Estimated by a model fitted to DFT

ML-predicted r2SCAN meta-GGA run on HfSiO4 [I41/amd], P migration by the vacancy mechanism, zircon-type, on O's site, paired with a vacancy of O, charge 0 finished: migration barrier = 3.25 eV
estimated r2SCAN meta-GGA run on Ni [Fm-3m], Sb migration by the vacancy mechanism, fcc, on Ni's site, paired with a vacancy of Ni finished: migration barrier = 1.32 eV
ML-predicted r2SCAN meta-GGA run on zinc-blende boron monoarsenide [F-43m, No. 216], Sr–vacancy pair moving on the B sublattice, q = +2 finished: migration barrier = 3.79 eV
ML-r2SCAN meta-GGA run on diamond-cubic elemental silicon [Fd-3m, No. 227], Co–vacancy pair moving on the Si sublattice, q = 0 finished: migration barrier = 1.12 eV
ML-estimated r2SCAN meta-GGA run on 4H-carborundum [P63mc, No. 186], Hf–vacancy pair moving on the Si sublattice, q = 0 finished: migration barrier = 5.26 eV
estimated r2SCAN meta-GGA run on polar orthorhombic hafnium(IV) oxide [Pca21, No. 29], P–vacancy pair moving on the O sublattice, q = +3 finished: migration barrier = 1.7 eV
ML-predicted r2SCAN meta-GGA run on MgO [Fm-3m], Fe migration by the vacancy mechanism, rock-salt, on Mg's site, paired with a vacancy of Mg, charge -2 finished: migration barrier = 2.1 eV
ML-estimated HSE06 hybrid DFT run on corundum aluminum(III) oxide [R-3c, No. 167], Sb–vacancy pair moving on the Al sublattice, q = -1 finished: migration barrier = 2.65 eV
surrogate r2SCAN meta-GGA run on zinc-blende gallium monoarsenide [F-43m, No. 216], migration of the Al interstitial, q = 0 finished: migration barrier = 1.29 eV
ML-predicted HSE06 hybrid DFT run on rhombohedral lithium metatantalate [R3c, No. 161], migration of the In interstitial, q = +3 finished: migration barrier = 2.5 eV
ML-predicted HSE06 hybrid DFT run on zinc-blende ZnTe [F-43m, No. 216], migration of the He interstitial, q = 0 finished: migration barrier = 0.63 eV
estimated r2SCAN meta-GGA run on zinc-blende gallium monophosphide [F-43m, No. 216], O–vacancy pair moving on the P sublattice, q = +2 finished: migration barrier = 2.65 eV